These calculated values have been blurred a little, so none is exact

Compound & System & Method & Migration barrier (in all three dimensions) [eV] \\
\hline
bcc Ta & F in interstitial configuration & approximate r2SCAN & 0.23 \\